Machine-learning estimates, not calculations

polar orthorhombic HfO2 (space group Pca2_1), Mo-Si pair (Mo_Hf–Si_O) by estimated DFT-HSE06 -> complex binding energy (n-type limit, E_F = E_c, energy cost of separating the pair) -0.28 eV